{"compound": "orthorhombic Zn2IrAl", "space_group": "Pmmn", "system": "neutral missing zinc atom, μ_Zn at the Zn-rich limit", "method": "ML-r2SCAN", "formation energy [eV]": 0.57}
{"compound": "tetragonal GaAsS4", "space_group": "I-4", "system": "missing sulfur atom", "method": "ML-DD-RSH-CAM", "remark": "further charges may be stable", "transition level ε(0/+) measured from the VBM [eV]": 1.03}
{"compound": "tetragonal GaIn2Ag3Te6 (001) surface", "space_group": "I-42d", "method": "ML-r2SCAN", "ionization potential (IP) [eV]": 5.23}
{"compound": "Ge18As18Te11S53 glass (at.%)", "method": "ML-r²SCAN+D3", "remark": "a learned potential made the glass", "formation energy per atom [eV/atom]": -0.14}
{"compound": "Ir(111) on MoO3(100) (molybdite structure)", "method": "ML-r²SCAN+rVV10 with HSE06 band edges", "n-SBH [eV]": 0.37}
{"compound": "tetragonal La4Si2O7Se3", "space_group": "I41/amd", "system": "fluorine-on-oxygen substitution, at the defect's most favorable μ limit", "method": "ML-r²SCAN with HSE06 band edges", "remark": "further charges may be stable", "formation energy (E_F = E_g/2) [eV]": 0.94}
{"compound": "interface between a-La0.5Ti0.5O1.07N0.46 and monolayer MoTe2", "method": "ML-r²SCAN with hybrid band edges", "remark": "a learned potential made the glass; this method failed a lab check", "CBO (insulator relative to the semiconductor) [eV]": 1.88}
{"compound": "cubic Li2S (311) surface", "space_group": "Fm-3m", "system": "from the bulk band edges", "method": "ML-HSE06", "ionization potential (IP) [eV]": 5.51}
{"compound": "VFe2Cu6Ni8", "space_group": "C2/m", "system": "(001) surface", "method": "ML-r2SCAN", "vacuum work function [eV]": 4.68}
{"compound": "Ir(001)/wurtzite-type ZnO(11−20) stack", "method": "ML-r²SCAN+rVV10 with HSE06 band edges", "n-SBH [eV]": 0.37}
{"compound": "orthorhombic In3Nb", "space_group": "Pmmn", "system": "neutral missing indium atom, μ_In at the In-rich limit", "method": "ML-r2SCAN", "formation energy [eV]": 1.19}
{"compound": "rhombohedral Al3AsS3", "space_group": "R3m", "system": "temperature: 300", "method": "ML-r²SCAN+rVV10", "average lattice thermal conductivity κ_L at 300 K without isotope scattering (Boltzmann transport equation, r2SCAN) [W/(m K)]": 20.3}